Estimates, from a fitted model

# ML-estimated second-order elastic constant C12 [gigapascals]; ML-estimated formation enthalpy [eV/at.]; ML-estimated bulk modulus B [GPa]
Ti3N4 136 -1.55 252
Mg0.97Mn0.03 23.9 0.01 38.4
Li3BeSF11 10.6 -2.81 19.3
Si0.94Pt0.06F4 5.7 -3.20 10.9
ScInO3 139 -2.92 181
Pd0.23Y0.77 41.9 -0.49 54
Rb8MnSn3F22 19.6 -2.96 30.7
La2CuPdO6 130 -2.29 146